Surrogate-model predictions

crystal	space group	system	method	result
zinc-blende ZnS	F-43m	Ca on Zn's site next to Ti on Zn's site	ML-HSE06 hybrid DFT	binding energy (positive if they attract) (Ca_Zn(0) + Ti_Zn(+2) → Ca_Zn–Ti_Zn(+2)) 0.16 eV
CuAu-I ordered InGaAs$_2$	-	vacancy on the gallium sublattice neighboring a phosphorus substitutional on arsenic, an ordered alloy	ML-predicted HSE06 hybrid DFT	binding energy (positive if they attract) (P_As(0) + v_Ga(-1) + h⁺ → P_As–v_Ga(0)) 0.33 eV